Surrogate-model predictions

orthorhombic SrCaSn (001) on a rhombohedral Fe2O3 (0001) substrate
functional: ML-predicted r2SCAN+rVV10
interface separation energy: 2.82 J/m^2

rhombohedral PdCoO2 (01-12) on an orthorhombic Cu2SnTe3 (010) substrate
functional: ML-predicted r2SCAN+rVV10
interface separation energy: 1.06 J/m^2